Task: estimate the ML-r2SCAN with HSE06 band edges result for Fe on Ga's site in Ga2O3 [C2/m] (remark: further charges may be stable).
Answer: (0/-1) thermodynamic transition level above the valence band edge 4.02 eV

Q: What does ML-r2SCAN with HSE06 band edges give for a N atom occupying a Te lattice site (N(Te)) in Bi₄CTe₄ [Cmc2₁] (remark: further charges may be stable)?
A: The (0/-1) thermodynamic transition level above the valence band edge is 0.04 eV.

Q: What does ML-hybrid DFT (HSE06) give for an O interstitial (Oᵢ) in PtSm₂SrO₅ [Cc] (remark: further charges may be stable; 4f levels left out)?
A: The (0/-1) thermodynamic transition level above the valence band edge is 1.21 eV.

Task: estimate the ML-r2SCAN with HSE06 band edges result for S on Bi's site in Tl4Y3BiS8 [R-3m] (remark: further charges may be stable).
Answer: (0/-1) thermodynamic transition level above the valence band edge 0.04 eV